La2Zn5Pd12 [R-3m]
functional: ML-DFT (r2SCAN)
ε1 at 633 nm: -2.6

ScTaFe2SiP [P4/nmm]
functional: ML-DFT (r2SCAN)
magnitude of the spin polarization at the Fermi level: 0.9 %

Zr4CoP [P4/mcc]
functional: ML-DFT (r2SCAN)
lowest plasma frequency ωp: 2.34 eV

Zr2V2Ni2B4C [P63/mmc]
functional: ML-DFT (r2SCAN)
interband part of Im ε(ω) at a photon energy of 3 eV: 15.1

Zr8O2N [P-3m1]
functional: ML-DFT (r2SCAN)
figure of merit ρλ along the optimal transport axis: 17.9 ×10⁻¹⁶ Ω m²

Y3Mg3Ta2 [Amm2]
functional: ML-DFT (r2SCAN)
ħω_p (intraband, unscreened): 2.36 eV

Ti5Ta2W2 [R3c]
functional: ML-DFT (r2SCAN)
rms electron group velocity at EF: 1.88 ×10⁵ m/s

Ba2MgHg3Al4 [Amm2]
functional: ML-DFT (r2SCAN)
LSPR quality factor −ε′/ε″ (λ = 633 nm): 0.10

NaSbSe2 [Pnma]
functional: ML-DD-r²SCANH with spin-orbit coupling
bandgap difference (lowest direct − fundamental, DD-r2SCANH): 0.057 eV

Sc4ZnC2Al [P-6m2]
functional: ML-DFT (r2SCAN)
smallest principal Drude plasma energy ħω_p: 0.51 eV

HfZrCoNi [Amm2]
functional: ML-DFT (r2SCAN)
intensity reflection coefficient at 550 nm: 54.8 %

NbAgGa [P63/mmc]
functional: ML-DFT (r2SCAN)
worst-axis ρ0λ: 26.7 ×10⁻¹⁶ Ω m²

NaAlAs2O7 [P-1]
functional: ML-DFT (r2SCAN)
average sound velocity: 4.13 km s⁻¹

Pd4As3Se5 [R3]
functional: ML-DFT (r2SCAN)
C13: 71 GPa

Ac3Mn3Ga2Si [P-62m]
functional: ML-DFT (r2SCAN)
transverse contraction ratio: 0.251

La2WO6 [Pmna]
functional: ML-r²SCAN shifted to the HSE06 gap
589 nm birefringence: 0.048